# A fitted model's guesses for possibly hypothetical materials (not simulated directly)

ML-HSE06 run on Au3Pt3Sc2 (space group No. 47) finished: predicted band gap = 0.00 eV
ML-HSE06 run on W2YNaO8 (space group No. 160) finished: predicted band gap = 5.19 eV
ML-DD-r2SCANH with spin-orbit coupling run on YAg2O4 (space group No. 141) finished: predicted band gap = 1.60 eV
ML-HSE06 run on Tm4Y3P3S6 (space group P31m) (remark: 4f levels left out) finished: predicted band gap = 1.11 eV
ML-HSEsol run on Y4N2Se2S (space group No. 12) finished: predicted band gap = 2.10 eV
ML-HSE06 run on InAgBa2 (space group No. 123) finished: predicted band gap = 0.00 eV
ML-G0W0 with spin-orbit coupling run on TaAg3Se4 (space group P-43m) finished: predicted band gap = 2.62 eV
ML-HSE06 run on CdIn10GeTe12Se3S3 (space group P1) finished: predicted band gap = 1.41 eV
ML-HSE06 run on Ni9Mn3S16 (space group No. 160) finished: predicted band gap = 0.00 eV
ML-PBE0 run on Tl4Sc2SiGe2O15 (space group No. 146) finished: predicted band gap = 2.90 eV
ML-HSE06 run on Ag2Mn6Y2Na13I21Cl12 (space group No. 71) finished: predicted band gap = 3.64 eV
ML-HSE06 run on Na3BS4 (space group C2) finished: predicted band gap = 3.09 eV
ML-HSE06 run on BiInBa4 (space group No. 15) finished: predicted band gap = 0.00 eV
ML-GW (G₀W₀@r2SCAN) run on bismuth tungstate (space group No. 64) finished: predicted band gap = 2.41 eV
ML-HSE06 run on La5ScP6 (space group C2/m) finished: predicted band gap = 0.00 eV
ML-HSE06 run on AlIn2AsP2 (space group No. 36) finished: predicted band gap = 1.90 eV
ML-HSE06 run on KB4CN3 (space group P21) finished: predicted band gap = 2.21 eV
ML-HSE06 run on KNH2SeO3 (space group No. 14) finished: predicted band gap = 5.84 eV
ML-HSE06 run on Mn2SbBO6 (space group P3) finished: predicted band gap = 3.11 eV
ML-GW (G₀W₀@r2SCAN) run on NpCa3N4 (space group No. 139) finished: predicted band gap = 2.12 eV
ML-HSE06 run on Cd3Ba4GeF16 (space group No. 1) finished: predicted band gap = 5.01 eV
ML-HSE06 run on PtTi3Mg8O12 (space group No. 149) finished: predicted band gap = 0.54 eV
ML-HSE06 run on Zn3B2Sb3Pt9 (space group No. 216) finished: predicted band gap = 0.00 eV
ML-DD-RSH-CAM with spin-orbit coupling run on Ca2Cs3H7 (space group No. 2) finished: predicted band gap = 5.41 eV